Property summary for ReO4: ML-estimated formation energy, -1.39 eV per atom.
Near room temperature, the ML-estimated α_L of Zr0.247Hf0.75Nb0.0027Ti0.0003Ir0.97 is 9 10⁻⁶ K⁻¹.
Figure 3. Structure of strontium orthoarsenate (Sr3(AsO4)2), whose ML-estimated bulk modulus is 83 GPa.
Take the ML-estimated elastic stiffness c_11 of NiIrF6 to be 53 GPa.
Tb2Sc (I4/mmm, no. 139) (ML-estimated Poisson's ratio: 0.24)
OK so Cd2Sn0.9Si0.1 has an ML-estimated Young modulus of 40.7 GPa.
Sample: CuWO2 [R-3m, no. 166]. Known ML-estimated elastic constant C11: 229 GPa.
Q: What is the ML-estimated static dielectric constant of PbTi0.07Sn0.93O3?
A: 73.